Crystal & Symmetry & Method & Interband contribution to ε_2 at 1 eV \\
\hline
Ca2LaGe9 & P3m1 & ML-r²SCAN & 35 \\